# Values estimated by a neural network for materials that may not exist (not calculations)

| crystal | symmetry | theory | εs |
|---|---|---|---|
| BiSb(PO4)2 | P1, #1 | ML-DFT (r2SCAN) | 19.0 |
| CsGd(SeO4)2 | P-3 | ML-DFT (r2SCAN) | 6.9 |
| MgGa2HfO6 | R3, #146 | ML-DFT (r2SCAN) | 16.2 |
| Rb3Na3Li2Ce2Hf2Se12 | Pmn21 | ML-r2SCAN and r2SCAN+rVV10 | 13.7 |
| Ba2TiO2S2 | C2/c, #15 | ML-r2SCAN and r2SCAN+rVV10 | 11.4 |
| DyCdON | Pca21 | ML-DFT (r2SCAN) | 14.9 |
| (C6H8N4)Cl2 | C2/m, #12 | ML-r2SCAN+rVV10 and HSE06 | 4.53 |
| ordered OsSiTe0.5Se0.5 | P21, #4 | ML-r2SCAN and PBEsol+U | 26.1 |
| In9SbTe7As8 | P21/c, #14 | ML-r2SCAN and r2SCAN+rVV10 | 16.3 |
| CsYO2 | P63/mmc, #194 | ML-r2SCANh | 15.7 |
| ordered KNaTe0.5Se0.5 | Fm-3m, #225 | ML-r2SCAN and r2SCAN+rVV10 | 6.9 |
| Ra2Al2O5 | Ima2 | ML-DFT (r2SCAN) | 16.5 |